Output of a DFT surrogate (not calculations).

ML-r2SCAN+rVV10 predicts that melt-quenched amorphous Sn<sub>30</sub>Ge<sub>25</sub>Te<sub>18</sub>Se<sub>27</sub> (at.%) (remark: a learned potential made the glass) has a formation energy E<sub>f</sub> of -0.10 eV atom⁻¹.
ML-r2SCAN+rVV10 gives a (20-1) slab of Mg<sub>2</sub>Ni<sub>2</sub>Ge<sub>3</sub> [#12] an E<sub>vac</sub> − E<sub>F</sub> of 3.85 eV.
ML-r2SCAN+U predicts that Co<sub>3</sub>MnO<sub>4</sub> [#31] has a m<sub>e</sub>* of 0.43 mₑ.
ML-r2SCAN+U predicts that the (10-1) surface of SrMgVInO6 [P-1] (from the bulk band edges) has an ionization energy of 6.89 eV.